Rough figures, taken from calculations and perturbed at random

- zinc-blende Si0.5Ge0.5, P(Si)–P(Ge) pair, ordered alloy: approximate HSE06 (remark: P_Ge–P_Si(+2) can rearrange into a lower defect; P_Ge–P_Si can rearrange into a lower defect) ε(2+/+) − E_v -0.03 eV
- 2H-MoS2 (P63/mmc), C on S's site next to C on S's site: approximate HSE06 ε(0/−) − E_v 0.09 eV
- orthorhombic hafnium dioxide (Pca21), Y(Hf)–Sr(Hf) pair: approximate HSE06 ε(0/−) − E_v 0.99 eV
- hexagonal La2O3 (P-3m1), Hf on La's site next to Zr on La's site: approximate HSE06 (remark: a level of Hf_La–Zr_La(-1) may be missing) ε(0/−) − E_v 4.79 eV
- InGaZnO4 (P2/m), N on O's site next to N on O's site, an ordered alloy: approximate HSE06 ε(−/2−) − E_v 2.45 eV
- β-gallia (C2/m), N(O)–Cl(O) pair: approximate HSE06 ε(2+/+) − E_v 1.52 eV
- c-elemental silicon, Li(i)–V(Si) pair: approximate HSE06 (remark: the atom fills the vacancy) ε(0/−) − E_v 0.61 eV
- HfZrO4 (Pc), C on O's site next to a vacancy of O, an ordered alloy: approximate HSE06 ε(3+/2+) − E_v 3.01 eV
- zinc-blende GaP (F-43m), N on P's site next to Te on P's site: approximate HSE06 (remark: the host may rearrange around N_P–Te_P(-1)) ε(+/−) − E_v 1.7 eV
- rutile titania (P42/mnm), V(O)–Mg(Ti) pair: approximate HSE06 (remark: sensitive to the host's soft mode) ε(0/−) − E_v 2.71 eV
- baddeleyite (zirconium oxide), Si(Zr)–Cl(O) pair: approximate HSE06 ε(+/−) − E_v 4.59 eV
- 4H-carborundum, N(i)–H(i) pair: approximate HSE06 ε(+/0) − E_v 0.54 eV
- α-Al2O3 (R-3c), C on Al's site next to C on O's site: approximate HSE06 (remark: a level of C_Al–C_O may be missing) ε(−/3−) − E_v 6.12 eV
- alpha-SnO (P4/nmm), Ga on Sn's site next to N on O's site: approximate HSE06 ε(0/2−) − E_v 0.33 eV
- wurtzite zinc(II) oxide (P63mc), V(Zn)–Al(Zn) pair: approximate HSE06 ε(0/−) − E_v 0.9 eV
- beta-trisilicon tetranitride, V(Si)–Ge(Si) pair: approximate HSE06 (remark: Ge_Si–v_Si(-4) may not be converged; Ge_Si–v_Si can rearrange into a lower defect) ε(2−/4−) − E_v 3.13 eV